Estimates, from a fitted model

# ML-estimated band gap [eV]; ML-estimated shear modulus [GPa]
Mg$_{1.4}$Ca$_{0.6}$GeO$_{4}$, 5.76 60
Cs$_{2}$SnI$_{1.87}$Br$_{4.13}$, 1.92 5.7
Cs$_{2}$Se$_{0.75}$S$_{0.25}$, 2.98 6.1
Si$_{0.1}$Sn$_{0.9}$GeS$_{3}$, 2.32 15.5
Li3Sc3Tl5P3S18, 2.31 15.0
Cu2Fe0.1Cd0.9GeSeS3, 1.85 25.9
Na$_{0.99}$K$_{0.01}$RhO$_{2}$, 1.80 68
Te$_{2.9}$Bi$_{2}$Se$_{0.1}$, 0.19 18.6